Machine-learning estimates, not calculations

ML-r2SCAN+rVV10 predicts that hexagonal V2AlC(0001) on a fcc Ag(110) substrate has a work of separation of 2.87 J/m².
ML-r2SCAN+rVV10 gives a film of Sc(0001) on Al-terminated LiAlO2(101) (γ-LiAlO2 structure) (remark: this method failed a lab check: a work of adhesion's change between two substrates) a work of separation of 2.55 J/m².
ML-r2SCAN+rVV10 predicts that tetragonal CaO2(001) on a monoclinic BiVO4(010) substrate has a work of separation of 0.61 J/m².
ML-r2SCAN+rVV10 gives rhombohedral BaTiF6(11-20) on a rock-salt NaI(100) substrate a work of separation of 0.22 J/m².